Values estimated by a neural network for known or invented materials (not simulated directly)

Formula & Space group & Theory & Conduction-band effective mass [mₑ] \\
\hline
NiP2TeO9 & Pnma & ML-r²SCAN+U & 0.90 \\
RbNaYAl2H11 & Pbam, no. 55 & ML-DFT (r2SCAN) & 0.72 \\
thallium metavanadate & Pnma, no. 62 & ML-r²SCAN+U & 5.1 \\
CsRb2TiF7 & Cmcm, no. 63 & ML-DFT (r2SCAN) & 33 \\
AlHfMo3O8 & P63mc & ML-r²SCAN+U & 4.2 \\
NaRhGeO4 & P21/m, no. 11 & ML-DFT (r2SCAN) & 1.41 \\
Rb2PdSe2 & Immm, no. 71 & ML-r²SCAN+rVV10 & 0.75 \\
KSb(PO4)2 & P1, no. 1 & ML-DFT (r2SCAN) & 1.01 \\
Cs4CaH6 & Cmcm, no. 63 & ML-DFT (r2SCAN) & 0.77 \\
ZnNiPdO4 & Imma, no. 74 & ML-r²SCAN+U & 0.60 \\
La2NiAlO6 & Pnma & ML-r²SCAN+U & 1.26 \\
Eu3Mg4Sn5Hg6Sb3O32 & P4mm, no. 99 & ML-DFT (r2SCAN) & 10.3 \\